Estimates, from a fitted model

Columns: ML-estimated Debye temperature Θ_D [kelvins]; ML-estimated room-temperature thermal conductivity [W/(cm K)]; ML-estimated melting temperature T_m [K]; ML-estimated atomic volume [Å³ per atom]; ML-estimated bulk modulus [GPa]
Ga4Co2Pb4S13: 228 0.009 1197 22.9 41.8
YRh3B0.7C0.3: 360 0.19 1865 14.31 189
Nb0.981B1.7Ge0.3: 708 0.40 2777 10.27 250
MnCuSO: 286 0.046 1244 14.74 80
AgCu2Cd: 237 1.8 1052 15.04 109
Y7Ag3: 213 0.029 1210 27.9 54
NdCu2Ge2: 346 0.36 1557 17.33 98
Mg0.4Sr0.6SiO3: 566 0.030 1700 12.34 101
HoBi2Pt2: 162 0.12 1476 22.9 107
La(AlPd)2: 217 0.18 1490 19.49 98
GeIr0.0648Rh1.0152: 326 0.08 1505 14.78 168
Sr2MnZn2P2O2: 290 0.024 1544 16.86 71
LiNi2Si: 455 0.79 1497 10.64 150
Sr2Cr3(PO)2: 370 0.036 1791 15.70 85
HoPt1.9V0.1: 244 0.078 2160 18.04 175
Mo3Ga7: 403 0.044 1437 15.57 148
Ti0.3Zr0.7Se2: 219 0.030 1440 23.9 38.1
Fe4Ge2C: 406 0.045 1287 11.50 159
Y2Nb: 234 0.13 1645 27.0 60
Ba2NiH6: 293 0.09 1070 13.59 36.1
AsCoCu: 300 0.10 1157 12.90 131
Sn2Fe3Se3S4: 230 0.028 1098 21.9 38.1
Gd2.98Ho0.02Fe5O12: 496 0.046 1883 12.09 158
Ca3In4Cu8 [P6_3mc, hexagonal]: 262 0.54 1070 18.53 71
CoBiSeO: 207 0.033 1168 17.67 73
Fe0.96Tb0.04Sb2Te: 231 0.018 1060 24.0 57
Ni0.6Pt0.4: 335 0.9 1702 12.73 222
MgPd1.25Sb0.8P0.2: 245 0.16 1286 18.40 91
NbVHf [Im-3m, cubic]: 209 0.15 1937 18.33 129
SrNiCuO4: 385 0.028 1365 11.85 118
BaPtBi2: 163 0.09 1273 29.6 60
CuIr2Te3.7S0.3: 161 0.029 1243 22.7 83